Machine-learning estimates for real and hypothetical materials (not first-principles results):

Formula & Space group & Case & Functional & Result \\
\hline
KAu2 & P63/mmc & (0001) surface & ML-RPBE & energy of adsorption of OH (GGA-RPBE) -0.1 eV \\
La2S3 & Fddd & (100) surface & ML-r2SCAN & r²SCAN ΔE$_{ads}$(F) -0.2 eV \\
YGaTeO$_6$ & P$\bar{3}$1c, no. 163 & (0001) surface plane & an ML model of the study of adsorption in HSE06+D4 (starting from r2SCAN's structures) & NH$_3$ adsorption energy (HSE06+D4) -1.4 eV \\
Ag2ZnSnS4 & I-42m & (102) surface & an ML model of the study of adsorption in HSE06 (starting from r2SCAN+rVV10's structures) & oxygen adsorption energy calculated with the HSE06 hybrid functional 2.2 eV \\